Surrogate-model predictions

- InP(110) [F-43m] on a KErS2(10-14) [R-3m] substrate: surrogate r2SCAN+rVV10 work of separation W_sep 0.61 J/m²
- Pm-3m Cu3Au(100) on Fm-3m Pd(110): surrogate r2SCAN+rVV10 work of separation W_sep 4 J/m²
- Ti2O(10-10) [P-3m1] on an YZn(111) [Pm-3m] substrate: surrogate r2SCAN+rVV10 work of separation W_sep 3.01 J/m²
- R-3m Bi4Se3(0001) on P-3m1 Sc2C(0001): surrogate r2SCAN+rVV10 work of separation W_sep 2.69 J/m²
- Ta2Te3(20-1) [C2/m] on a KI(110) [Fm-3m] substrate: surrogate r2SCAN+rVV10 (remark: this method failed a lab check: work of separation) work of separation W_sep 0.24 J/m²
- MgAl2C2(10-11) [P-3m1] on a MgGeAs2(110) [I-42d] substrate: surrogate r2SCAN+rVV10 work of separation W_sep 1 J/m²
- Hf5Si3(0001) [P63/mcm] on an YOF(01-12) [R-3m] substrate: surrogate r2SCAN+rVV10 (remark: this method failed a lab check: work of separation) work of separation W_sep 1.62 J/m²
- Ir(100) [Fm-3m] on a MnPt(101) [P4/mmm] substrate: surrogate r2SCAN+rVV10 work of separation W_sep 4.97 J/m²
- Fm-3m Ir(111) on P63/mmc Tm(0001): surrogate r2SCAN+rVV10 work of separation W_sep 5.15 J/m²
- SnF3(100) [Fm-3m] on a Ca4As2O(001) [I4/mmm] substrate: surrogate r2SCAN+rVV10 work of separation W_sep 1.62 J/m²
- P63/mmc Sr(0001) on Pm-3m Pd3Sn(111): surrogate r2SCAN+rVV10 work of separation W_sep 2.17 J/m²
- HfN(100) [Fm-3m] on a NbAu2(10-10) [P6/mmm] substrate: surrogate r2SCAN+rVV10 work of separation W_sep 2.83 J/m²
- CsCl(110) [Pm-3m] on a Ca2PI(10-14) [R-3m] substrate: surrogate r2SCAN+rVV10 work of separation W_sep 0.43 J/m²
- TmAu(110) [Pm-3m] on a BaNiO3(10-10) [P63/mmc] substrate: surrogate r2SCAN+rVV10 (remark: this method failed a lab check: work of separation) work of separation W_sep 3.08 J/m²
- Nb3Te(100) [Pm-3n] on a LaAlO3(01-12) [R-3c] substrate: surrogate r2SCAN+rVV10 (remark: this method failed a lab check: work of separation) work of separation W_sep 2.28 J/m²
- W(111) [Im-3m] on an InSb(111)A [F-43m] substrate: surrogate r2SCAN+rVV10 (remark: this method failed a lab check: work of separation) work of separation W_sep 2.87 J/m²
- NiSi(001) [Pnma] on a NbB(001) [Cmcm] substrate: surrogate r2SCAN+rVV10 work of separation W_sep 3.99 J/m²
- CuAl2(110) [I4/mcm] on a ZnO2H2(010) [P212121] substrate: surrogate r2SCAN+rVV10 (remark: this method failed a lab check: work of separation) work of separation W_sep 1.72 J/m²
- BeTe(100) [F-43m] on a Cu2CdSnS4(001) [I-42m] substrate: surrogate r2SCAN+rVV10 work of separation W_sep 0.82 J/m²
- Pm-3m Ni3Si(110) on I4/mmm In(110): surrogate r2SCAN+rVV10 work of separation W_sep 3.14 J/m²
- Mo(110) on HfSi2(101) (C49 structure): surrogate r2SCAN+rVV10 (remark: this method has passed no lab check, and failed one on pairs that react) work of separation W_sep 3.91 J/m²
- Nb3Au(111) [Pm-3n] on a Cu2ZnSiS4(010) [Pmn21] substrate: surrogate r2SCAN+rVV10 (remark: this method failed a lab check: work of separation) work of separation W_sep 2.09 J/m²
- La(001) on NiGe(111) (MnP structure): surrogate r2SCAN+rVV10 (remark: this method has passed no lab check, and failed one on pairs that react) work of separation W_sep 2.73 J/m²
- MnSb(10-10) [P63/mmc] on a NbN(10-11) [P-6m2] substrate: surrogate r2SCAN+rVV10 work of separation W_sep 2.36 J/m²